These calculated values have been blurred a little, so none is exact

aluminium nitride (AlN), Zn_Al-Ca_Al pair | approximate hybrid DFT (HSE06) | binding energy (positive if they attract) (between neutral defects) 0.25 eV
monoclinic hafnium(IV) oxide (space group P21/c, monoclinic), Si_Hf-Ba_Hf pair | approximate hybrid DFT (HSE06) (remark: the host may rearrange around Ba_Hf–Si_Hf(0); the host may rearrange around Ba_Hf(0)) | binding energy (positive if they attract) (Ba_Hf(0) + Si_Hf(0) → Ba_Hf–Si_Hf(0)) 1.83 eV
m-zirconium(IV) oxide, H_i-Al_Zr pair | approximate hybrid DFT (HSE06) | binding energy (positive if they attract) (Fermi level at the conduction band's bottom) -0.21 eV
4H-carborundum, Vac_C-S_C pair | approximate hybrid DFT (HSE06) | binding energy (positive if they attract) (S_C(+2) + v_C(+1) → S_C–v_C(+3)) 0 eV
theta-aluminum(III) oxide, N_O-N_O pair | approximate hybrid DFT (HSE06) | binding energy (positive if they attract) (N_O(-1) + N_O(-1) → N_O–N_O(-2)) -0.21 eV
germanium (Ge), F_i-Sn_Ge pair | approximate hybrid DFT (HSE06) | binding energy (positive if they attract) (Sn_Ge(0) + F_i(+1) → Sn_Ge–F_i(+1)) 0.16 eV
β-Ga2O3 (space group C2/m), Li on Ga's site next to N on O's site | approximate hybrid DFT (HSE06) | binding energy (positive if they attract) (Li_Ga(-2) + N_O(-1) → Li_Ga–N_O(-3)) -1.35 eV
wurtzite GaN (space group P63mc), Cd on Ga's site next to a vacancy of N | approximate hybrid DFT (HSE06) | binding energy (positive if they attract) (between neutral defects) 4.42 eV